Estimates, from a fitted model

For each compound: ML-estimated Poisson ratio; ML-estimated Vickers hardness [GPa]; ML-estimated thermal conductivity κ [W/(m K)]; ML-estimated bulk modulus [GPa]; ML-estimated Debye temperature [kelvins]
Ni4Sb9.2Sn2.8: 0.28, 3.91, 18.2, 80, 237
La4MgNi: 0.31, 1.73, 0.75, 37, 169
ReNbMn: 0.28, 10.0, 10.9, 260, 350
Ba4MoSe3O16: 0.31, 2.34, 2.06, 53, 284
Cd2Cs: 0.30, 0.93, 7.5, 15, 107
Ba0.92Ni4Sb6.27Sn5.73: 0.27, 5.2, 16.7, 90, 269
Si0.8Al0.2: 0.25, 7.5, 22.7, 90, 532
tin(IV) chloride (SnCl4): 0.28, 0.56, 1.25, 8, 135
MoSeO: 0.24, 6.2, 20.6, 68, 317
tellurium disulfide (TeS2): 0.26, 0.96, 1.79, 16, 177
TmSeHO5: 0.30, 3.95, 1.90, 78, 359
BaFe1.83Mo0.17As2: 0.26, 3.67, 2.31, 71, 297
CaZnSi: 0.19, 4.08, 4.09, 60, 400
As3Nb3Sn2Ti2: 0.30, 5.8, 6.2, 140, 321